Machine-learning estimates, not calculations

compound, case, method, long-range migration barrier [eV]
SiC, "N_i [-3], 4H", ML-predicted r2SCAN, 2.59